A machine-learned model estimated all of the following values to approximate the stated functional; they are not calculations or measurements. Some random noise has been added.

With the surrogate HSE06 functional, the pairwise binding energy for one vanadium atom adsorbed on the sheet immediately neighbouring an adsorbed Fe atom in monolayer WS2 (remark: all defects neutral) works out to 3.3 eV.
For the complex binding energy (sum of the two neutral formation energies minus that of the neutral pair) of the first-neighbour pair formed by Li on the Ga sublattice and interstitial vanadium in zinc-blende GaP, surrogate HSE06 yields 2.63 eV.
Checked the surrogate HSE06 binding energy (drop in energy from two distant neutral defects to one neutral pair) for the 1NN complex of Se at a site normally held by O with a single Br atom replacing O in θ-Al2O3 and got -2.05 eV.
Surrogate HSE06 neutral-pair binding energy (positive when the pair is more stable than its separate neutral parts) for interstitial Zr and P at a site normally held by O side by side in bixbyite In2O3: 2.0 eV.
Applied to Te at a site normally held by O and one Al atom in an interstitial position side by side in Ga2O3 (C2/m) (remark: all defects neutral), surrogate HSE06 gives the binding energy as -0.82 eV.
When the nearest-neighbour pair of substitutional C on the P site and a single Ba atom replacing Ga in GaP (F-43m) is treated with surrogate HSE06, the binding energy (separated minus paired, all defects neutral) is about 0.6 eV.
The surrogate HSE06 result for the complex binding energy (sum of the two neutral formation energies minus that of the neutral pair) of a complex of the Ga vacancy and Nb at a site normally held by Ga at nearest-neighbour separation in GaSb (F-43m) is 0.8 eV.
